Estimates, from a fitted model

# ML-estimated enthalpy of formation [eV/at.]
FeH2NiO = -0.63
Eu2Au5F21 = -1.9
LaIn7Co3 = -0.23
PbCe2Ca2O7 = -3.2
AlGeMo = -0.31
YPd2 (space group Fd-3m) = -0.8
MgSb = -0.37
GdK3Br6 (space group Fm-3m, cubic) = -2.1
BaPdF6 = -2.5
Bi2ClO5 = -0.80
BaCuSe2 = -1.2
CuH2 = 0.13
Rb2Cs2H2IrCl10 = -1.4
HgKCl3 = -1.4
V3Bi = -0.06
CeLaO3 = -3.8
RbSbW2O8 = -2.1
TmP2 (space group Pnma, orthorhombic) = -1.1
Ga3Se4 = -0.9
CsAuI4 (space group C2/c) = -0.66
ScH3 = -0.52
Cd5As3 = -0.10
Bi6SnS10 = -0.35
ZrFe = -0.19
CsDyF4 (space group I41/a) = -3.9
Sr3ScIr3In13 = -0.46
Ba2BH7 = -0.54
Fe4Al3NdO12 = -2.6
Mg2SnI6 = -1.0
Pr0.9Nd0.1CoO2.992 = -2.6
V2Ce = 0.02
Au2Sb (space group P4/nmm, tetragonal) = -0.02